Machine-learning estimates, not calculations

According to estimated r2SCAN+rVV10, cubic Fe (100) on hexagonal MoS<sub>2</sub> (0001) (remark: this method failed a lab check: work of separation) has a work of separation W<sub>sep</sub> of 1.75 J/m².